Estimates for ideal, clean interfaces

ML-predicted r²SCAN+rVV10 gives α-Al(110) grown on orthorhombic Ag2SO4(001) (remark: this method failed a lab check: work of separation) a work of separation of 1.89 J/m². ML-predicted r²SCAN+rVV10 predicts that cubic YPt3(100) grown on orthorhombic SiSe2(010) (remark: this method failed a lab check: work of separation) has a work of separation of 1.83 J/m². ML-predicted r²SCAN+rVV10 predicts that C40 TaGe2(0001) grown on cubic CuI(110) (remark: this method failed a lab check: work of separation) has a work of separation of 1.15 J/m². ML-predicted r²SCAN+rVV10 predicts that cementite-type Cr3C(010) grown on tetragonal Sn(100) has a work of separation of 3.56 J/m². ML-predicted r²SCAN+rVV10 predicts that Fd-3m ZnGa2O4(110) on I-42m Cu2ZnSiTe4(110) has a work of separation of 0.95 J/m². ML-predicted r²SCAN+rVV10 predicts that zircon-type NbBO4(110) grown on cubic SrTiO3(100) has a work of separation of 1.31 J/m². ML-predicted r²SCAN+rVV10 gives hexagonal Hf(10-10) grown on hexagonal Ti2AlC(0001) a work of separation of 3.89 J/m². ML-predicted r²SCAN+rVV10 gives fcc Au(111) grown on tetragonal ThOS(001) (remark: this method failed a lab check: work of separation) a work of separation of 0.81 J/m². ML-predicted r²SCAN+rVV10 gives tetragonal Mo3B2(110) grown on tetragonal Co2B(101) a work of separation of 5.31 J/m². ML-predicted r²SCAN+rVV10 gives orthorhombic BaGeO3(001) grown on rhombohedral GeTe(11-20) a work of separation of 0.45 J/m². ML-predicted r²SCAN+rVV10 predicts that hexagonal Co(10-10) grown on tetragonal CdGeAs2(101) (remark: this method failed a lab check: work of separation) has a work of separation of 1.85 J/m². ML-predicted r²SCAN+rVV10 predicts that P-31m BaSb2O6(10-11) on F-43m InSb(110) has a work of separation of 0.63 J/m². ML-predicted r²SCAN+rVV10 predicts that cubic ZrIr3(111) grown on orthorhombic AlInN2(010) [wurtzite (10-10)] (remark: this method failed a lab check: work of separation) has a work of separation of 2.73 J/m². ML-predicted r²SCAN+rVV10 predicts that hexagonal Nb2AlC(0001) grown on trigonal ZrTe2(0001) has a work of separation of 2.05 J/m². ML-predicted r²SCAN+rVV10 gives orthorhombic ZnGeN2(010) grown on monoclinic HfS3(001) a work of separation of 0.35 J/m². ML-predicted r²SCAN+rVV10 gives monoclinic Ba2ZnO3(001) grown on cubic Si(100) a work of separation of 1.45 J/m². ML-predicted r²SCAN+rVV10 gives cubic YZn(100) grown on orthorhombic Y4C5(110) a work of separation of 2.29 J/m². ML-predicted r²SCAN+rVV10 predicts that CaCu5-type YCo5(11-21) grown on α-W(100) has a work of separation of 4.92 J/m². ML-predicted r²SCAN+rVV10 gives hexagonal NbB2(0001) grown on antiperovskite Sr3BiN(110) (remark: this method failed a lab check: work of separation) a work of separation of 1.34 J/m². ML-predicted r²SCAN+rVV10 predicts that I4/mcm CuAl2(110) on Cmcm Ca3VN3(010) (remark: this method failed a lab check: work of separation) has a work of separation of 1.59 J/m². ML-predicted r²SCAN+rVV10 predicts that I4/mmm Ca4P2O(101) on I4/mmm Cs2HgO2(101) has a work of separation of 1 J/m². ML-predicted r²SCAN+rVV10 gives P-31c Ti6O(0001) on R-3m Pt3Te4(0001) a work of separation of 2.53 J/m². ML-predicted r²SCAN+rVV10 predicts that hexagonal Na3P(0001) grown on rhombohedral BaTiF6(11-20) has a work of separation of 0.54 J/m². ML-predicted r²SCAN+rVV10 gives cubic TiN(100) grown on rhombohedral CaPtF6(01-12) (remark: this method failed a lab check: work of separation) a work of separation of 1.85 J/m².